# ML estimates for real and hypothetical materials

When Ac2AlP3 [P4_2/mnm, No. 136] (at 300 kelvin) is calculated with ML-DFT (r2SCAN), the isotope-pure lattice thermal conductivity (LTC) is 3.3 W/mK.